Estimates, from a fitted model

Columns: ML-estimated formation energy [eV/atom]; ML-estimated Young's modulus [GPa]; ML-estimated average atomic volume [Å^3]
Er$_4$S$_3$NCl$_3$ is -2.38 76 22
Nb$_2$AlRh is -0.52 217 16.0
AgPO$_2$F$_2$ is -2.11 28.1 13.9
Al2PtI8 is -0.65 14.9 39
Ca$_5$Cl$_4$ is -1.91 40.4 28
Au$_{0.6}$Pd$_{0.4}$ is -0.10 114 16.0
PrNa$_4$CrO$_5$ is -2.35 110 13.1
Sr$_4$Nb$_2$O$_9$ is -3.19 132 15.2